crystal  symmetry  system  method  remark  result
amorphous SiSrTaO<sub>x</sub>N<sub>y</sub> (Si:Sr:Ta = 44:42:14, O:N = 82:18)  -  -  ML-DFT (r2SCAN)  a learned potential made the glass  formation energy -2.77 eV/atom
AlPSe<sub>3</sub>S  #38  T/K = 300  ML-r2SCAN+rVV10  -  isotopically pure lattice thermal conductivity 3.7 W/(m K)
CaNaSb  #129  -  ML-r2SCAN and r2SCAN+rVV10  -  electronic permittivity 7.23
amorphous Ge<sub>0.11</sub>Si<sub>0.17</sub>Sb<sub>0.27</sub>Se<sub>0.45</sub>  -  -  an ML model of a learned potential  -  density 4.35 g/cm³
SnZr<sub>3</sub>O<sub>8</sub>  #1  neutral vacant O site (VO), O-rich  ML-DFT (r2SCAN)  -  defect formation energy 4.29 eV
C<sub>3</sub>H<sub>7</sub>MgNO<sub>7</sub>  #19  -  ML-r2SCAN+rVV10  -  mean electron mass 7.5 m_e
Zn<sub>5</sub>Mn<sub>3</sub>Mg<sub>2</sub>Te<sub>10</sub>  #4  (11-2) surface  ML-DFT (r2SCAN)  -  surface energy 0.33 J/m2
SnHf<sub>3</sub>S<sub>2</sub>O<sub>14</sub>  #4  (100) surface  ML-r2SCAN+rVV10  -  surface energy 0.89 J/m2
α-Li<sub>2</sub>O(111) covered by orthorhombic InBr(010)  -  -  ML-r2SCAN+rVV10  this method failed a lab check  work of separation 0.32 J/m²
amorphous In<sub>0.53</sub>Al<sub>0.4</sub>Ga<sub>0.04</sub>Zn<sub>0.03</sub>O<sub>1.485</sub>  -  -  ML-r2SCAN+rVV10  a learned potential made the glass  Young's modulus 119 GPa
V<sub>5</sub>SiC<sub>2</sub>  #71  -  ML-DFT (r2SCAN)  -  mean linear thermal expansion at 300 K 6.0 ppm/K
Zn<sub>0.625</sub>Cd<sub>0.375</sub>Te/ZnTe heterojunction, (001) orientation, at the in-plane lattice constant of Zn<sub>0.75</sub>Cd<sub>0.25</sub>Te  -  -  ML-HSE06 with spin–orbit coupling  this method failed a lab check  electron barrier from the first layer into the second 0.25 eV
La3AgGeSe7  P63  Mg on Ag's site  ML-hybrid DFT (HSE06)  further charges may be stable  transition level above valence band (+1/0) 2.15 eV
Sb<sub>2</sub>SiS<sub>5</sub>  #4  (13-1) surface  ML-r2SCAN+rVV10  -  surface energy 0.24 J/m2
Ba<sub>4</sub>ONF<sub>2</sub>  #10  -  ML-DFT (r2SCAN)  -  predicted band gap 0.00 eV
amorphous Ni<sub>0.65</sub>Ta<sub>0.27</sub>B<sub>0.08</sub>  -  -  ML-DFT (r2SCAN)  a learned potential made the glass  density 12.04 g/cm³